Estimates for ideal, clean interfaces

Formula	Functional	Remark	Work of separation [J/m²]
P6/mmm TaB2(10-12) on Pm-3m SrMg(110)	ML-predicted r2SCAN+rVV10	-	2.32
MoB2(10-11)/Cu2GeTe3(010) stack	ML-predicted r2SCAN+rVV10	-	2.11
B2O3(01−11) covered by Ag(111)	ML-predicted r2SCAN+rVV10	this method failed a lab check: a work of adhesion's change between two substrates	0.34
4H-structured SiC(10−10) covered by Mo(110)	ML-predicted r2SCAN+rVV10	this method failed its lab check	3.85
YGe3(010)/HfSiS(001) stack	ML-predicted r2SCAN+rVV10	-	1.51
Ta4AlC3(0001)/LaZn5(0001) stack	ML-predicted r2SCAN+rVV10	-	4.04
LaZn5(10-10)/KSmS2(0001) stack	ML-predicted r2SCAN+rVV10	this method failed a lab check: work of separation	0.38
Mo2N(001)/Ba4Sb2O(001) stack	ML-predicted r2SCAN+rVV10	this method failed a lab check: work of separation	0.93
Pnma NdBO3(011) on Fd-3m Si(110)	ML-predicted r2SCAN+rVV10	-	0.94
La2TiO5(001)/Sr2Nb2O7(010) stack	ML-predicted r2SCAN+rVV10	-	1.46
Mg(0001)/YNiBi(100) stack	ML-predicted r2SCAN+rVV10	this method failed a lab check: work of separation	1.43
Pm-3n W(100) on F-43m NdPdBi(100)	ML-predicted r2SCAN+rVV10	this method failed a lab check: work of separation	3.21
LaAsTe(001)/SrO(100) stack	ML-predicted r2SCAN+rVV10	-	0.81
Pnma SrRuO3(010) on P63/mcm Hf5Al3N(10-10)	ML-predicted r2SCAN+rVV10	-	4.23
Ti-terminated Ti2SnC(0001) covered by Rh(001)	ML-predicted r2SCAN+rVV10	this method has passed no lab check, and failed one on pairs that react	6.25
Ca(001) on CaO(110) (rock salt structure)	ML-predicted r2SCAN+rVV10	this method failed a lab check: a work of adhesion's change between two substrates	1.36